Estimated by a model fitted to DFT

| formula | space group | case | method | remark | result |
|---|---|---|---|---|---|
| hexagonal BN | - | C on N's site next to interstitial Ni | ML-estimated HSE06 | shallow levels aren't counted | +1/0 transition level relative to the CBM (downward) 3.57 eV |
| monoclinic HfO2 | P21/c | S in place of one O atom beside Cd substituting for Hf | estimated HSE06 | shallow levels aren't counted | +4/+2 level below the conduction band minimum 4.33 eV |
| β-Si3N4 | - | antimony in place of one silicon atom beside a carbon atom occupying a silicon site | ML-predicted HSE06 | shallow levels aren't counted | ε(-1/-3) measured down from the conduction band edge 1.37 eV |
| zinc-blende GaSb | - | complex of a boron atom occupying a gallium site and an extra, interstitial beryllium atom | surrogate HSE06 | shallow levels aren't counted | +2/0 level below the conduction band minimum 0.56 eV |
| HfZrO4 | Pc | Ta_Hf substitutional defect next to the W-on-Zr substitution, an ordered alloy | surrogate HSE06 | shallow levels aren't counted | -1/-3 transition level relative to the CBM (downward) 0.6 eV |
| monoclinic ZrO2 | P21/c | K atom occupying a Zr site paired with Zn replacing a Zr atom | estimated HSE06 | shallow levels aren't counted | transition level below conduction band (-1/-3) 3.64 eV |
| α-Al2O3 | - | S at a site normally held by O directly beside one Mg atom in place of a host Al atom | ML-predicted HSE06 | shallow levels aren't counted | transition level below conduction band (+3/+1) 6.92 eV |
| rutile TiO2 | - | nearest-neighbour pair of Ga at a site normally held by Ti and S at a site normally held by O | ML-HSE06 | shallow levels aren't counted | transition level below conduction band (+3/+1) 1.94 eV |
| rutile SnO2 | - | nearest-neighbour pair of the Nb_Sn substitutional defect and the C-on-O substitution | surrogate HSE06 | shallow levels aren't counted | +3/0 thermodynamic level below the CBM 0.68 eV |
| silicon | - | C_i-Li_i pair | ML-HSE06 | shallow levels aren't counted | CBM-referenced depth of ε(0/-1) 0.09 eV |
| zinc-blende ZnS | - | one Cl atom in place of a host S atom with P at a site normally held by Zn as its nearest neighbour | estimated HSE06 | shallow levels aren't counted | transition level below conduction band (+2/0) 1.73 eV |
| β-Ga2O3 | - | interstitial Ga and the Sn-on-Ga substitution on neighbouring sites | surrogate HSE06 | shallow levels aren't counted | +2/0 thermodynamic level below the CBM 0 eV |